Properties predicted by machine learning for materials that may not exist (not calculations).

Calculations on the (213̄4) surface plane of TlAlB₂O₆ (R3̄) with ML-RPBE yield a hydrogen adsorption energy calculated with the RPBE functional of -1.0 eV.

With an ML model of the study of adsorption in HSE06+D4 (starting from r2SCAN's structures), we obtain for the (1 3 0) surface plane of Pd₂GeSe₂S (Imm2) a HSE06+D4 adsorption energy of hydrogen of -0.3 eV.